Calculated results with some random noise added

polar orthorhombic HfO2 (Pca21), H(i)-V(O) complex
functional: approximate HSE06 hybrid DFT
remark: the atom fills the vacancy
transition level above valence band (+1/-1): 4.5 eV